Surrogate-model predictions

We ran estimated r2SCAN+rVV10 on Pm-3n V3Si(111) on P6/mmm ZrB2(0001) and found that its W_sep is 6.2 J/m². We ran estimated r2SCAN+rVV10 on Zr(0001) on WO3(−101) (monoclinic tungsten trioxide structure) (remark: this method failed a lab check: a work of adhesion's change between two substrates) and found that its W_sep is 2.6 J/m². When Mo2N(001) on a NbRuSb(110) substrate is calculated with estimated r2SCAN+rVV10 (remark: this method failed a lab check: work of separation), the W_sep is 3 J/m². We ran estimated r2SCAN+rVV10 on BeS(100) on a PbF2(111) substrate and found that its W_sep is 1.2 J/m². We ran estimated r2SCAN+rVV10 on Mo(110) on MgF2(101) (rutile structure) (remark: this method failed a lab check: a work of adhesion's change between two substrates) and found that its W_sep is 0.9 J/m². We ran estimated r2SCAN+rVV10 on Ge(110) on a LaFeO3(100) substrate and found that its W_sep is 1.6 J/m². When the interface between TiN(001) and MoC(10−11) is calculated with estimated r2SCAN+rVV10 (remark: this method has passed no lab check, and failed one on pairs that react), the W_sep is 2.4 J/m². We ran estimated r2SCAN+rVV10 on LaRh2(100) on a BiOCl(001) substrate (remark: this method failed a lab check: work of separation) and found that its W_sep is 0.9 J/m². We ran estimated r2SCAN+rVV10 on NbIr3(110) on a ScPt3(100) substrate and found that its W_sep is 5.1 J/m². When La2O2S(0001) on a RbIO3(11-20) substrate is calculated with estimated r2SCAN+rVV10, the W_sep is 0.8 J/m². We ran estimated r2SCAN+rVV10 on R-3m RbDyO2(0001) on F-43m ZnTe(110) and found that its W_sep is 0.2 J/m². We ran estimated r2SCAN+rVV10 on the interface between RuAl(110) and MgWO4(−111) (remark: this method failed a lab check: a work of adhesion's change between two substrates) and found that its W_sep is 1.2 J/m². When OsSb2(110) on a NiF2(110) substrate is calculated with estimated r2SCAN+rVV10, the W_sep is 0.6 J/m². When Nb3Au(100) on a TmMg(110) substrate is calculated with estimated r2SCAN+rVV10, the W_sep is 3.1 J/m². When the interface between K(110) and B2O3(01−11) is calculated with estimated r2SCAN+rVV10 (remark: this method failed a lab check: a work of adhesion's change between two substrates), the W_sep is 0.5 J/m². We ran estimated r2SCAN+rVV10 on hexagonal MoS2(0001) on a Rb2Se(110) substrate and found that its W_sep is 0.3 J/m².